Estimated by a model fitted to DFT

MgPd(111) (Pm-3m)/TiSi2(021) (Cmcm) by ML-r2SCAN+rVV10 -> ideal work of separation 3.03 J m⁻²
I4/mmm TiAl3(001) on I4/mmm SnF4(001) by ML-r2SCAN+rVV10 (remark: this method failed a lab check: work of separation) -> ideal work of separation 2.13 J m⁻²
Ag2F(01-11) (P-3m1)/TmIn3(110) (Pm-3m) by ML-r2SCAN+rVV10 -> ideal work of separation 2.29 J m⁻²
CuMnAs(100) (P4/nmm)/ZnS(10-10) (P63mc) [4H polytype] by ML-r2SCAN+rVV10 (remark: this method failed a lab check: work of separation) -> ideal work of separation 1.16 J m⁻²